compound & space group & theory & result \\
\hline
orthorhombic CsZnScS3 & Pnma, #62 & ML-r2SCAN+rVV10 & energy offset between the first and second valence bands 0.002 eV \\
Ba8Al3Ga9O26 & Pm & ML-r2SCAN & C11 146 GPa \\
monoclinic Y24Al7UO48 & Cm, #8 & ML-r2SCAN & maximum on-site magnetic moment 1.63 Bohr magnetons \\
Sr2Pd4Zn3As & P-4m2 & ML-r2SCAN & reflectance at 650 nm 62.6 % \\
monoclinic SbAsSe3 & C2/m, #12 & ML-r2SCAN+rVV10 & spin-orbit-corrected formation energy per atom -0.13 eV/atom \\
monoclinic Sc2NiTiO6 & P21/c, #14 & ML-r2SCAN+U & maximum on-site magnetic moment 1.68 Bohr magnetons \\
rhombohedral Sc4In5Ni6AgPt8 & R-3m, #166 & ML-r2SCAN & mean sound speed 2.31 km s⁻¹ \\
trigonal CaZn4Se5 & P3m1, #156 & ML-r2SCAN shifted to the HSE06 gap & estimated optical absorption onset relative to Eg 0.156 eV \\